# Machine-learning estimates for known or invented materials

compound & symmetry & case & theory & remark & result \\
\hline
MgAcO2Cl & I4mm, tetragonal & - & ML-r2SCAN+rVV10 & - & hole mass 1.84 m_e \\
La6Cu2SbRh3 & P2/m, monoclinic & - & ML-r2SCAN meta-GGA & - & bulk modulus 60 GPa \\
β-In0.25Ga1.75O3/β-Al0.5In0.5GaO3 on β-Ga2O3(−201) & - & - & an ML model of a dielectric-dependent hybrid with spin–orbit coupling & this method failed a lab check & hole barrier from the first layer into the second -0.27 eV \\
InGaAs2/a-Si0.6Hf0.4S2 interface & - & - & ML-r2SCAN with hybrid band edges & a learned potential made the glass; this method failed a lab check & electron barrier 2.28 eV \\
Si-terminated caesium chloride-type RuSi(111) covered by Ni(111) & - & - & ML-r2SCAN+rVV10 & this method failed a lab check & work of separation 3.70 J/m² \\
melt-quenched amorphous Si0.83B0.17O1.35N0.38 & - & - & ML-r2SCAN+rVV10 & a learned potential made the glass & density 2.31 g/cm³ \\
Cu2TaF8 & P-3m1, trigonal & - & ML-r2SCAN meta-GGA & - & plasma frequency 1.00 eV \\
melt-quenched amorphous SiO2-CaO-Li2O (35.4 mol% CaO and 4.2 mol% Li2O, balance SiO2) & - & - & ML-r2SCAN meta-GGA & a learned potential made the glass & static dielectric constant 7.44 \\
ZrVN & Pnma & (100) surface & ML-r2SCAN meta-GGA & - & work function 3.73 eV \\
Sc4In2O9 & P-3c1, trigonal & Br replacing O, in the growth that favours it most & ML-r2SCAN with HSE06 band edges & further charges may be stable & formation energy with Fermi level in mid gap 2.20 eV \\
BaSrAlSb & Pbcn, orthorhombic & - & ML-r2SCAN+rVV10 & without LO-TO splitting & highest zone-center phonon 306 cm⁻¹ \\
LiZn3InS5 & P1, triclinic & (1-30) surface & ML-r2SCAN+rVV10 & - & surface energy 0.67 J/m² \\